{"compound": "La8Mn3Si4Sn", "space_group": "Amm2", "method": "ML-r²SCAN", "bulk modulus K [GPa]": 53}
{"compound": "double perovskite La2MgGeO6", "system": "copper on the magnesium site (CuMg)", "method": "ML-HSE06", "remark": "further charges may be stable", "acceptor ionization energy (-/0) [eV]": 3.5}
{"compound": "Ge–Se glass (41 at.% Ge and 59 at.% Se)", "method": "ML-HSE06", "remark": "a learned potential made the glass", "estimated band gap (tail states excluded) [eV]": 2.1}
{"compound": "TiMnTc2", "space_group": "Fm-3m", "method": "ML-r²SCAN", "bulk modulus K [GPa]": 210}
{"compound": "ordered Mg0.25Zn0.75Te", "space_group": "P-43m", "system": "migration of the magnesium interstitial, ion charge: 2, path: the easiest", "method": "ML-r2SCAN+rVV10 on a learned potential's paths", "migration energy [eV]": 0.6}
{"compound": "CaAgAsTe3", "space_group": "P21/m", "method": "ML-r2SCAN+rVV10", "electron effective mass [m₀]": 0.26}
{"compound": "Sr5Ca6SiSb5P", "space_group": "P21/c", "method": "ML-r2SCAN+rVV10", "electron effective mass [m₀]": 0.7}
{"compound": "Sb2OS2", "space_group": "P-1", "method": "ML-r2SCAN and r2SCAN+rVV10", "static dielectric constant ε0": 28}